# Predictions of a model fitted to DFT for real and hypothetical materials (not first-principles results)

Calculations on monoclinic Zr4GeGa4 (1 0 -3) (C2/m) with ML-r2SCAN yield an electron work function of 4.2 eV.